{"compound": "tetragonal AlMnRh6", "space_group": "#123", "method": "ML-DFT-r2SCAN", "resistivity × MFP, worst axis [×10⁻¹⁶ Ω m²]": 12.4}
{"compound": "Sc4Ga7Ir4Pt4Rh", "space_group": "P1", "method": "ML-DFT-r2SCAN", "N(EF) including spin-orbit coupling [per eV per atom]": 0.333}
{"compound": "monoclinic La2MgS4", "space_group": "#12", "method": "ML-DFT-r2SCAN", "dE_g/dP [meV/GPa]": -36}
{"compound": "K3La2Cl9", "space_group": "R-3c", "method": "ML-r2SCAN+rVV10", "transverse wave speed cT [km s⁻¹]": 1.60}
{"compound": "trigonal Ca3La5Al4Ga4Pt3", "space_group": "#156", "method": "ML-DFT-r2SCAN", "reflectivity (650 nm) [%]": 55.5}
{"compound": "tetragonal Tb4B4Pd3RhAu8", "space_group": "#111", "method": "ML-DFT-r2SCAN", "remark": "probably metallic, and in good metals electrons carry most of the heat", "theoretical minimum κL [W m-1 K-1]": 0.625}
{"compound": "orthorhombic Ag2GeS3", "space_group": "#36", "method": "ML-DFT-r2SCAN", "αe": 0.39}
{"compound": "tetragonal BaLa2NiO5", "space_group": "#127", "method": "ML-DFT-r2SCAN", "αe": 2.91}
{"compound": "tetragonal TbBi2O4Br", "space_group": "#123", "system": "hydrogen interstitial (H_{i}), at the allowed chemical potentials that minimize its formation energy", "method": "ML-r2SCAN with HSE06 band edges", "remark": "further charges may be stable", "formation energy E_f of the defect with charge -1 for a Fermi level at the top of the valence band [eV]": 4.16}
{"compound": "orthorhombic Pb3(Ga3O7)(NO3)", "space_group": "#62", "method": "ML-DFT-r2SCAN", "r2SCAN gap without SOC [eV]": 2.73}
{"compound": "rhombohedral Sr3Mn2O8", "space_group": "#166", "method": "ML-r2SCAN+U", "elastic tensor component C13 [GPa]": 60}
{"compound": "triclinic C9I6GaClN3SbS3", "space_group": "#2", "method": "ML-r2SCAN+rVV10", "density of states effective mass of holes [m_0]": 4.5}
{"compound": "monoclinic PdSiSe", "space_group": "#5", "method": "ML-DFT-r2SCAN", "F_vib including zero-point energy at 298 K [meV per atom]": -2}
{"compound": "tetragonal Ni5Co2Si", "space_group": "#139", "method": "ML-DFT-r2SCAN", "elastic tensor component C33 [GPa]": 282}
{"compound": "Na6CdCl8", "space_group": "Fm-3m", "system": "Li on Cd's site", "method": "ML-r2SCAN with HSE06 band edges", "remark": "further charges may be stable", "charge-state transition level (0/-) under the CBM [eV]": 4.70}
{"compound": "Cd3BeSe4", "space_group": "P-43m", "system": "Na on Cd's site", "method": "ML-r2SCAN+rVV10, against HSE06's band edges", "energy separation between the deepest defect level and the nearest band edge [eV]": 0.424}